Estimates, from a fitted model

For each compound: ML-estimated compression modulus [gigapascals]; ML-estimated shear modulus μ [gigapascals]; ML-estimated volume per atom [Å³]; ML-estimated point of fusion [kelvins]
Ti3B2Au: 191 116 12.64 2100
V3.54Ga0.46 (Im-3m): 160 65 13.93 1800
PtCu2O4: 146 42.3 11.21 1300
Mg6Sm3Bi6Sb: 44.4 25.3 30.2 1200
SrLaH5: 47.7 33.2 12.78 1200
B4Au5: 140 35.7 13.20 1100
KBiF4: 42.3 20.9 16.07 930
Fe2.3Ti0.7O4 (Fd-3m): 155 51 10.79 1700
Sr3Na6Sb4: 27.3 19.1 30.8 1200
Sm2Sn2PdS8: 63 28.1 22.2 1300
Be0.1Zn0.9Te: 53 24.8 27.4 1400
Gd2ScO4: 149 74 13.74 2400
Nd6SeO12: 143 61 14.66 2100
Mn0.68Sb0.32O2: 194 104 10.30 1800
PbBr4: 11.3 4.90 36.1 390
Zr1.03S0.6Se1.4: 36.9 24.9 24.3 1500